# Properties predicted by machine learning for materials that may not exist (not simulated directly)

1. cadmium(0001) on a Sn-terminated calcium stannate (010) substrate: ML-r²SCAN+rVV10 with HSE06 band edges Schottky barrier to the conduction band 1.11 eV
2. KCoHF3 [Cmmm]: ML-HSE06 estimated E_gap 4.76 eV
3. LiYO2 [Pnma]: ML-r²SCAN ε_inf 3.48
4. Ba1 Cu1 F1 Te1 [No. 11]: ML-r²SCAN+rVV10 average electron effective mass 0.48 mₑ